HfMgPd2 in Fm-3m by ML-DFT (r2SCAN) → bulk modulus K 138 GPa
Ge4S3Sc8 in C2/m by ML-DFT (r2SCAN) → shear modulus G 56 GPa
AsPa2Sb in R-3m by ML-r²SCAN+rVV10 → bulk modulus K 103 GPa
Se in R-3m, isolated Hf solute atom by ML-r²SCAN+rVV10 → enthalpy of solution from the pure element -3.04 eV
rhodium ditelluride–WSi2N4 monolayer interface by ML-r²SCAN+rVV10 → unrelaxed W_sep 0.29 J m-2
C8H24As6BiN2RbS12 in R-3 by ML-r²SCAN+rVV10 → effective mass of electrons 1.41 m0
YbAgSn in P-62m by ML-DFT (r2SCAN) → shear modulus G 33.1 GPa
melt-quenched amorphous Ga–Si–Te–Se (10 at.% Ga, 10 at.% Si, 61 at.% Te and 19 at.% Se) by ML-r²SCAN+D3 (remark: a learned potential made the glass) → estimated band gap Eg excluding band-tail states 1.08 eV
PtCeMgBi2 in Cm by ML-r²SCAN+rVV10 → shear modulus G 27.0 GPa
MoN2 in F-43m, (100) surface by ML-DFT (r2SCAN) → ionization energy 5.65 eV
Pna21 BeSiN2(010) on Pnma BaSi2O5(100) by ML-r²SCAN+rVV10 (remark: this method failed a lab check) → ideal work of separation 0.74 J m-2
tetragonal hafnium oxide (100)/scandium oxysulfide (0001) interface by ML-r²SCAN+rVV10 (remark: this method failed a lab check) → ideal work of separation 1.83 J m-2